Surrogate-model predictions

4H-SiC, P_C-Pd_C complex / ML-HSE06 (remark: shallow levels aren't counted) / ε(+1/0) above the valence band maximum: 1.64 eV
ferroelectric orthorhombic HfO2, Br at a site normally held by O and substitutional Si on the Hf site on neighbouring sites / ML-estimated HSE06 (remark: shallow levels aren't counted) / transition level for -1/-2 relative to the VBM: 5.52 eV